La3InO6 in P2_1/c, (100) surface | ML-r²SCAN | surface energy: 1.0 J/m^2